Machine-learning estimates, not calculations

According to ML-r²SCAN+rVV10, 6H SiC(0001)A/hexagonal LiO(0001) has a work of separation (WoS) of 5.01 J m-2.
At the ML-r²SCAN+rVV10 level, Sb(0001) bonded to IrSi(011) (MnP structure) (remark: this method has passed no lab check, and failed one on pairs that react) shows an interfacial cleavage energy of 0.97 J m-2.
According to ML-r²SCAN+rVV10, hexagonal NbN(101̄0)/rhombohedral Bi₃Se₄(0001) has a work of separation (WoS) of 0.35 J m-2.
According to ML-r²SCAN+rVV10, rhombohedral RbLuO₂(0001)/cubic InP(110) has a work of separation (WoS) of 0.35 J m-2.
According to ML-r²SCAN+rVV10, cubic LaTe(100)/monoclinic Y₂SiO₅(101̄) (remark: this method failed a lab check: work of separation) has a work of separation (WoS) of 1.19 J m-2.
According to ML-r²SCAN+rVV10, orthorhombic IrGe(011)/MgCu2-type YPt₂(100) has a work of separation (WoS) of 3.29 J m-2.
At the ML-r²SCAN+rVV10 level, trigonal Ti₃O(0001)/CaF2-type NiSi₂(111) shows a work of separation (WoS) of 3.95 J m-2.
According to ML-r²SCAN+rVV10, R-3m Sb(0001) on R-3m NaLuS2(0001) (remark: this method failed a lab check: work of separation) has a work of separation (WoS) of 0.33 J m-2.
At the ML-r²SCAN+rVV10 level, cubic PbTe(100)/orthorhombic AlInN₂(010) [wurtzite (10-10)] shows a work of separation (WoS) of 0.97 J m-2.
At the ML-r²SCAN+rVV10 level, orthorhombic Ru₄Si₃(010)/hexagonal WC(112̄0) shows a work of separation (WoS) of 4.04 J m-2.
At the ML-r²SCAN+rVV10 level, Fm-3m Al(100) on I4/mmm Sr2ZnN2(001) (remark: this method failed a lab check: work of separation) shows a work of separation (WoS) of 1.66 J m-2.
At the ML-r²SCAN+rVV10 level, hexagonal Ti(0001)/trigonal Mg₃Sb₂(011̄1) (remark: this method failed a lab check: work of separation) shows a work of separation (WoS) of 1.94 J m-2.
At the ML-r²SCAN+rVV10 level, cubic Mo₃Si(111)/monoclinic Ir₄Si₅(001) shows a work of separation (WoS) of 4.72 J m-2.
According to ML-r²SCAN+rVV10, Fm-3m ThP(100) on I4/mmm TiGa3(001) has a work of separation (WoS) of 1.98 J m-2.
At the ML-r²SCAN+rVV10 level, Pb(001) bonded to Sc₂Si₂O₇(110) (thortveitite structure) (remark: this method failed a lab check: a work of adhesion's change between two substrates) shows an interfacial cleavage energy of 0.34 J m-2.
At the ML-r²SCAN+rVV10 level, P63/mmc MnAs(10-10) on R-3m PdCoO2(01-15) shows a work of separation (WoS) of 1.9 J m-2.
According to ML-r²SCAN+rVV10, tetragonal NbP(101)/trigonal HfS₂(0001) (remark: this method failed a lab check: work of separation) has a work of separation (WoS) of 0.54 J m-2.
At the ML-r²SCAN+rVV10 level, tetragonal Ni₂B(101)/face-centered cubic Pb(100) shows a work of separation (WoS) of 2.3 J m-2.
At the ML-r²SCAN+rVV10 level, cubic HfRu(100)/orthorhombic ScSi(111) shows a work of separation (WoS) of 4.24 J m-2.
At the ML-r²SCAN+rVV10 level, hexagonal Sr(101̄0)/cubic ThN(100) shows a work of separation (WoS) of 0.97 J m-2.
At the ML-r²SCAN+rVV10 level, hexagonal YSi₂(101̄0)/L12 PaIr₃(110) shows a work of separation (WoS) of 4.58 J m-2.
At the ML-r²SCAN+rVV10 level, α-Ga(001)/orthorhombic CsPbBr₃(010) (remark: this method failed a lab check: work of separation) shows a work of separation (WoS) of 0.45 J m-2.
According to ML-r²SCAN+rVV10, I-42m Cu2CdSiTe4(001) on P4/nmm SrHBr(001) has a work of separation (WoS) of 0.31 J m-2.
According to ML-r²SCAN+rVV10, NaCl-type InTe(110)/rhombohedral MoS₂(0001) (remark: this method failed a lab check: work of separation) has a work of separation (WoS) of 0.36 J m-2.